The following values are all machine-learning estimates of the named functional's results, rather than calculations or measurements. Some random noise has been added.

ML-estimated r²SCAN relaxed interfacial work of separation for the Nb(110)/HfSi(210) interface after the addition of 2.8 atoms/nm² of H (remark: not checked against measurements): 3.3 J m⁻².
For diamond cubic Si (Fd-3m) containing an extra C atom between lattice sites attached to the dopant-decorated vacancy Ge2V (remark: all defects neutral), ML-estimated HSE gives the interstitial-to-cluster binding energy as about 6.0 eV.
Within the ML-estimated r²SCAN approximation, the interfacial segregation energy (energy at the preferred interface site, taking the semiconductor interior as zero) for a single Zn atom replacing Si at the interface of NbGe₂ on Si(110) (remark: an idealized interface) takes the value about -2.23 eV.
Here the binding energy (positive if they attract) (between neutral defects) for a complex of an interstitial molybdenum atom and bromine substituting for arsenic in cubic BAs is given by ML-estimated HSE as 1.07 eV.
Our ML-estimated HSE estimate of the vacancy-dopant cluster binding energy (amount by which the neutral cluster lies below all its isolated neutral parts) for a single Sb2In2V defect in Ge is about 4.83 eV.
For the Ga/Si(110) interface with Mg on a host lattice site (remark: an idealized interface), the ML-estimated r²SCAN energy of segregation (dopant at the optimal interface site minus dopant in the semiconductor) is -2.2 eV.
The ML-estimated HSE functional places the binding energy (positive if they attract) (between neutral defects) for interstitial H next to interstitial Mo in HfO2 (Pca21) at 1.0 eV.
For a single Si atom replacing Se and the Hf_W substitutional defect on neighbouring sites in monolayer WSe₂ (remark: all defects neutral), we find the ML-estimated HSE defect-pair binding energy to be 0.37 eV.
Modelling C at a site normally held by Si in the interfacial region of CoAl/Si(100) (remark: an idealized interface) with ML-estimated r²SCAN, one finds that the best-site segregation energy (interface minus semiconductor interior) is -0.2 eV.
For the minimum segregation energy (interface minus semiconductor interior, at the most favourable site) for the EuSi₂/Si(100) heterointerface hosting H at an interstitial site (remark: an idealized interface), the ML-estimated r²SCAN value is about -1.4 eV.
With ML-estimated r2SCAN+rVV10, the relaxed work of separation for the Al(001)/C49-type TiSi₂(001) interface with 12.7 atoms/nm² of H (remark: this method has passed no lab check, and failed one on pairs that react) is about 0.99 J m⁻².
Note that the ML-estimated r2SCAN+rVV10 separation energy per unit area (after relaxation, impurity kept on the side that minimizes the energy) for Cr(110) on N-terminated Ti₃AlN(001) with an amount of H equivalent to 1/2 ML between them (remark: this method has passed no lab check, and failed one on pairs that react) is 2.4 J m⁻².
We report the ML-estimated HSE Eb for neutral defects (energy cost of separating the pair) for the carbon-fluorine pair (C_Ti–F_O) in rutile (titania) as about 1.31 eV.
Estimated separation energy per unit area (after relaxation, impurity kept on the side that minimizes the energy) for the Ag(111)/Ca-terminated CaSnO₃(010) interface with H at an areal density of 10.7 nm^-2 (remark: this method failed a lab check: a work of adhesion's change between two substrates) (ML-estimated r2SCAN+rVV10): about 1.1 J m⁻².
